Values estimated by a neural network for known or invented materials (not calculations)

According to ML-r2SCAN, Sc$_4$Ru$_3$Ga [Im$\bar{3}$m] has an estimated energy band gap of 0.0 eV.

At the ML-r2SCAN level, Hg$_2$B$_{12}$H$_{12}$ [P2$_1$/c] shows an estimated energy band gap of 3.0 eV.

At the ML-r2SCAN level, Ba4GaSn [P-1] shows an estimated energy band gap of 0.0 eV.

According to ML-r2SCAN, Li4Ga21Cu14 [C2/m] has an estimated energy band gap of 0.0 eV.